Calculated results with some random noise added

Compound & Space group & Case & Method & Remark & Result \\
\hline
zinc-blende GaSb & F-43m & Be on Ga's site next to interstitial H & approximate HSE & at or just beyond a band edge in HSE06 & E$_{CBM}$ - E(0/2-) -0.39 eV \\
monoclinic hafnium oxide & P2$_{1}$/c, monoclinic & tin–calcium complex (SnHf–CaHf) & approximate HSE & the host may rearrange around Ca_Hf–Sn_Hf(0) & E$_{CBM}$ - E(0/2-) 4.3 eV \\
IGZO (InGaZnO$_{4}$) & P2/m, monoclinic & vacancy–lithium complex (VIn–LiZn), ordered arrangement of the alloy atoms & approximate HSE & Li_Zn–v_In(0) can rearrange into a lower defect; the host may rearrange around Li_Zn–v_In(0); the host may rearrange around Li_Zn–v_In(-1); Li_Zn–v_In can rearrange into a lower defect & E$_{CBM}$ - E(0/-) 2.34 eV \\
diamond (carbon) & - & hydrogen–arsenic complex (H$_{\mathrm{i}}$–As$_{\mathrm{C}}$) & approximate HSE & As_C–H_i(+2) is lower with its parts further apart & E$_{CBM}$ - E(2+/+) 4.88 eV \\
gallium nitride (GaN) & - & nitrogen–iron complex (N$_{\mathrm{i}}$–Fe$_{\mathrm{Ga}}$) & approximate HSE & - & E$_{CBM}$ - E(2+/+) 2.64 eV \\
corundum (alumina) & - & magnesium–hafnium complex (MgAl–HfAl) & approximate HSE & - & donor ionization energy (+/0) 7.7 eV \\
cadmium telluride (CdTe) & - & indium–gallium complex (InCd–GaCd) & approximate HSE & - & E$_{CBM}$ - E(2+/0) 0.38 eV \\
silicon (Si) & - & sulfur–gold complex (SSi–AuSi) & approximate HSE & - & donor ionization energy (+/0) 0.43 eV \\
HfZrO4 & Pc & Si on Hf's site next to interstitial O, an ordered alloy & approximate HSE & - & E$_{CBM}$ - E(0/2-) 3.92 eV \\
bixbyite yttrium oxide & - & zirconium–silicon complex (ZrY–SiY) & approximate HSE & - & E$_{CBM}$ - E(2+/0) 1.73 eV \\
aluminum nitride (AlN) & - & nitrogen–yttrium complex (N$_{\mathrm{i}}$–Y$_{\mathrm{Al}}$) & approximate HSE & - & E$_{CBM}$ - E(0/-) 3.39 eV \\
h-boron nitride & - & magnesium–beryllium complex (MgB–BeB) & approximate HSE & Be_B–Mg_B(-1) has rearranged away from the named sites; Be_B–Mg_B(-2) has rearranged away from the named sites & E$_{CBM}$ - E(-/2-) 2.46 eV \\
4H-silicon carbide & - & magnesium–magnesium complex (MgSi–MgSi) & approximate HSE & Mg_Si–Mg_Si(-4) may not be converged; Mg_Si–Mg_Si can rearrange into a lower defect & E$_{CBM}$ - E(3-/4-) 0.56 eV \\